These calculated values have been blurred a little, so none is exact

When a nearest-neighbor pair of a H_i interstitial and N at a C site in 4H-SiC is calculated with approximate HSE06, the binding energy (positive if they attract) (N_C(+1) + H_i(+1) → N_C–H_i(+2)) is -0.54 eV.